CaMn(CO3)2 in P-3 / ML-r2SCAN+U / hole effective mass mh* 10.8 m_e
InxGa1−xAs (x = 0.75)/Zn0.8125Cd0.0625Mg0.125Se interface on Ge(001) / ML-HSE06+SOC (remark: this method failed a lab check) / conduction-band edge of Zn0.8125Cd0.0625Mg0.125Se above that of In0.75Ga0.25As 0.65 eV
ordered Y3SiTe0.5Se1.5 in C2/m / ML-r2SCAN / formation energy -1.66 eV/atom
amorphous Si0.53B0.47O1.198N0.378 / ML-r2SCAN (remark: a learned potential made the glass) / total dielectric constant (electronic + ionic) 4.26
Ca4As2S in Fd-3m / ML-r2SCAN+rVV10 (remark: without LO-TO splitting) / top zone-centre optical mode 281 1/cm
amorphous Si0.65Al0.35O1.195N0.42 / ML-r2SCAN+rVV10 (remark: a learned potential made the glass) / Young's modulus E 132 GPa
Mn3Cr2GaO11 in Pmc21 / ML-r2SCAN+U / bulk modulus K 175 GPa
amorphous 31.3Ta2O5-32.7SiO2-31.3HfO2-4.8Al2O3 (mol%) / ML-r2SCAN+rVV10 (remark: a learned potential made the glass) / Young's modulus E 90 GPa